Machine-learning estimates, not calculations

| formula | theory | remark | W_sep [J/m²] |
|---|---|---|---|
| F-43m ZnTe(100) on P4mm PbTiO3(210) | ML-r²SCAN+rVV10 | - | 0.9 |
| trigonal Sc2C (0001) grown on InSe (0001) [P63/mmc] | ML-r²SCAN+rVV10 | this method failed a lab check: work of separation | 1.9 |
| trigonal Te (10-10) grown on tetragonal GeO2 (110) | ML-r²SCAN+rVV10 | - | 0.4 |
| P63/mmc Zr2InN(0001) on Pm-3m Ni3Ge(110) | ML-r²SCAN+rVV10 | - | 4.8 |